Machine-learning estimates:

At the ML-HSE06+D3 level, NaSbTe3 in C2/m shows a predicted band gap E_g of 0.5 eV.

According to ML-r²SCAN, Ba14Ni7O27 in Immm has a G-modulus of 46 GPa.

According to ML-r²SCAN, CaHf2SnS6 in Pmc21 has a G-modulus of 26 GPa.

At the ML-r²SCAN+U and HSE06 level, CdNiSn2Cl12 in R-3 shows a low-frequency dielectric constant of 5.5.

According to an ML model of a dielectric-dependent hybrid with spin–orbit coupling, the β-Al0.25In0.25Ga1.5O3/β-Al1.25In0.5Ga0.25O3 heterojunction, (010) orientation, at the in-plane lattice constant of β-Al0.75Ga1.25O3 (remark: this method failed a lab check) has a VBO (first layer relative to the second layer) of 0.2 eV.

According to ML-HSE, CaPr5AgC2IBr9 in P-1 (remark: 4f levels left out) has a predicted band gap E_g of 2.2 eV.

According to ML-r²SCAN, Y6Co51B2Pd2 in R-3m has a resistivity ρ at 300 K of 38 micro-ohm cm.

According to ML-r²SCAN with HSE06 band edges, Sn_Bi in SrBiBSe4 in C2/m (defect formation energy minimized over growth conditions) (remark: further charges may be stable) has a defect formation energy E^f for a mid-gap Fermi level of 0.3 eV.

At the ML-r²SCAN level, Sm2MgSe4 in Fd-3m shows an electron effective mass of 0.4 m₀.

According to an ML model of a dielectric-dependent hybrid with spin–orbit coupling, K0.5Ag0.5NbO3/K0.5Na0.5Nb0.5Sb0.5O3 on NaTaO3(001) (remark: this method failed a lab check) has a VBO (first layer relative to the second layer) of 1.1 eV.

At the ML-r²SCAN+U level, AgMn(SO4)2 in C2/m (absolute temperature 300 K) shows a lattice thermal conductivity κ_l in the absence of isotopic disorder of 1.2 W m-1 K-1.

At the ML-r²SCAN+rVV10 level, Cs2KAg3Bi2 in R-3m shows a hole effective mass m_h* of 0.7 m₀.

According to ML-r²SCAN+U and HSE06, H2GeSnO6 in P21/c has a low-frequency dielectric constant of 9.

According to ML-r²SCAN on a learned potential's paths, interstitial In (In_i) diffusion in ZrIn5Pd in P4/mmm (path: the easiest) has an activation barrier for hopping of 0.4 eV.

At the ML-r²SCAN with HSE06's shift level, a-Sb51Te23Se26 (remark: a learned potential made the glass; this method failed a lab check) shows a predicted optical band gap E_g from the Tauc plot of 0.6 eV.

According to ML-r²SCAN+rVV10, Ag2Br13 in P-1 has a ħω_p of 1.3 eV.